## Ag8TiSe2S4 (Pmn21, #31), antisite Se on the Ag sublattice (Se_Ag), in the growth regime where the defect forms most readily
ML-r2SCAN with HSE06 band edges results
remark: further charges may be stable
formation energy ΔE_f with the Fermi level at the center of the bandgap: 1.22 eV

## amorphous Al71Si29 oxide
ML-r2SCAN+rVV10 results
remark: a learned potential made the glass
Young's modulus E: 123 GPa

## PrCa2SbO6 (P21/c, #14)
ML-DFT (r2SCAN) results
ε_inf: 3.82

## amorphous As85La15 oxide
an ML model of a learned potential results
volumetric mass density: 4.00 g cm⁻³

## Ga0.8125Al0.1875As/Hg0.0625Zn0.5625Cd0.375Se0.9375Te0.0625, pseudomorphic on GaAs(001)
ML-HSE06 with spin–orbit coupling results
remark: this method failed a lab check
conduction-band edge of Hg0.0625Zn0.5625Cd0.375Se0.9375Te0.0625 above that of Al0.1875Ga0.8125As: -0.50 eV

## Pt3Sn(111) deposited on palladium silicide (11−21) (Fe2P type)
ML-r2SCAN+rVV10 results
remark: this method failed a lab check
ideal work of separation: 3.02 J/m²

## monolayer ZrS2 on Sb(0001)
ML-r2SCAN+rVV10 with HSE06 band edges results
remark: this method failed a lab check
n-SBH: 0.25 eV

## cobalt aluminide (110) deposited on yttrium orthosilicate (001) (X2 oxyorthosilicate type)
ML-r2SCAN+rVV10 with HSE06 band edges results
n-SBH: 3.15 eV